Neural-network predictions for possibly hypothetical materials (not first-principles results):

At the ML-r2SCAN level, a neutral F vacancy in SrSnF6 (space group R-3) (F-rich) shows a net moment change of 1.0 μB.